Estimates, from a fitted model

Columns: ML-estimated elastic stiffness c_11 [GPa]; ML-estimated energy of formation [eV/atom]
BaBrCl, 55 -2.83
cubic IrCrNb (Im-3m, cubic), 378 -0.29
InZnAl2I3O13, 113 -1.47
Na6Ti3SiO11, 134 -2.77
Fe2CeSi2, 185 -0.60
Fe0.1Ir0.9, 541 -0.02
Ni3ZnTiO6, 277 -1.90
ZrBe0.1Al1.9, 238 -0.56